Estimates for ideal, clean interfaces

Crystal & Theory & Remark & Work of separation [J m⁻²] \\
\hline
cubic NiMnSb(100) on hexagonal BaAgP(10$\bar{1}$0) & ML-predicted r2SCAN+rVV10 & this method failed a lab check: work of separation & 1.7 \\
cubic NiAl(111) on tetragonal Ni$_2$B(110) & ML-predicted r2SCAN+rVV10 & - & 5.3 \\
hexagonal Nb$_3$Se$_4$(11$\bar{2}$0) on fcc Ni(110) & ML-predicted r2SCAN+rVV10 & - & 1.8 \\
rhombohedral Ni$_3$C(01$\bar{1}$2) on monoclinic NbSb$_2$(001) & ML-predicted r2SCAN+rVV10 & - & 3.7 \\